Surrogate-model predictions

At the ML-estimated r2SCAN+rVV10 level, Fd-3m YRh2(110)/P2_1 HfZrO4(102) [ferroelectric hafnia (210)] (remark: this method failed a lab check: work of separation) shows a work of separation of 2 J/m².